Estimates for ideal, clean interfaces

Within ML-estimated r2SCAN+rVV10, a trigonal HfS<sub>2</sub> (0001)/trigonal Ac<sub>2</sub>O<sub>3</sub> (0001) stack is found to have an ideal work of separation (W<sub>sep</sub>) of 1.02 J/m2.
Within ML-estimated r2SCAN+rVV10, a hexagonal BaAg<sub>5</sub> (10-10)/orthorhombic Te<sub>2</sub>SO<sub>7</sub> (010) stack (remark: this method failed a lab check: work of separation) is found to have an ideal work of separation (W<sub>sep</sub>) of 0.77 J/m2.